Predictions of a model fitted to DFT for possibly hypothetical materials (not calculations)

Q: What does ML-r2SCAN give for the (210) MnUC2 surface (Pnma)?
A: The work function is 3.45 eV.

Q: What does ML-r2SCAN give for the (100) surface of La3Ni3Y (Cmcm)?
A: The work function is 2.61 eV.

Task: estimate the ML-r2SCAN result for the (211) PtCa2 surface (Pnma).
Answer: work function 2.87 eV

Q: What does ML-r2SCAN give for the (010) SnAu4Cu surface (Pmmm)?
A: The work function is 4.68 eV.

Task: estimate the ML-r2SCAN result for the (11-20) RuEr2Si surface (R3m).
Answer: work function 3.40 eV

Task: estimate the ML-r2SCAN result for the (100) Al3Cr4Fe4SiRu4 surface (F-43m).
Answer: work function 4.05 eV

Q: What does ML-r2SCAN give for the (011) surface of In4C2F (Imma)?
A: The work function is 4.10 eV.

Task: estimate the ML-r2SCAN+rVV10 result for the (100) surface of Zr5SiSb2 (I4/mcm).
Answer: work function 4.09 eV

Task: estimate the ML-r2SCAN result for the (21-30) Pt2Fe surface (P63mc).
Answer: work function 5.03 eV

Task: estimate the ML-PBEsol result for the (121) Co9Ge surface (P4/m).
Answer: work function 5.09 eV

Q: What does ML-r2SCAN give for the (110) TaSiP surface (Cccm)?
A: The work function is 4.58 eV.

Q: What does ML-r2SCAN give for the (001) surface of LiNb2Si2 (P212121)?
A: The work function is 3.85 eV.